ML-r²SCAN+rVV10 gives ordered Sn$_{1.5}$Ge$_{1.5}$Mo$_{2}$O$_{12}$ in Pbcn, #60 (evaluated at temperature T = 300 K) an isotopically pure lattice thermal conductivity of 4.3 W/(m K).
ML-HSE06+SOC predicts that Al0.6875Ga0.3125N/In0.0625Al0.1875Ga0.75N on GaN(0001) (remark: this method failed a lab check) has a hole barrier from the first layer into the second of -0.34 eV.